# A fitted model's guesses for possibly hypothetical materials (not calculations)

amorphous As93Ta7 oxynitride with 15% N / ML-HSE06 (remark: a learned potential made the glass) / predicted Eg (with band tails): 3.5 eV
Zr5Si3 on GaN (10-10) / ML-r2SCAN / interfacial energy γ: 0.7 J m⁻²
orthorhombic Ba2HfTe4 [Pbam, #55] / ML-HSE06 / high-frequency relative permittivity: 7.6
monoclinic V2Se3 (10-1) [P21/m, #11] / ML-r2SCAN / vacuum work function: 5.1 eV